Estimates, from a fitted model

For each compound: ML-estimated formation enthalpy [eV per atom]; ML-estimated volume per atom [Å³]
U0.3Np0.7O2 | -3.7, 13.5
B3Np | -0.53, 11.0
U2GeH4O10 (Fddd) | -2.2, 12.8
ThZr2O6 (C2/m, No. 12) | -3.9, 13.2
HfPuNi2 | -0.41, 17.2
PaP | -1.4, 22
PaCd2Cl9 | -1.7, 28
U1.2Ti1.8O6 (C2/m) | -3.5, 12.6
PaS5 | -1.0, 24
Rb2LiPuCl6 | -2.3, 29
UHg3 (Pm-3m, No. 221) | -0.17, 23
SrLa2ThN4 | -1.6, 18.4
ThTiO4 (I41/amd) | -3.7, 13.7
K2NaPuCl6 (Fm-3m, No. 225) | -2.3, 30
NaTh | 0.12, 32
UTiO4 | -3.5, 12.5
thorium diboride | -0.72, 13.6
ThCo2P (Fm-3m) | -0.9, 15.7
U9Sb11 | -0.65, 27
Pu2Sn2O7 | -2.8, 13.2
PaF5 | -3.9, 15.4
ScU3Al13Co2 | -0.40, 17.6
BaTh2N2Cl4 | -2.5, 24
Th2Ta | -0.03, 28
polonium(II) bromide | -0.45, 34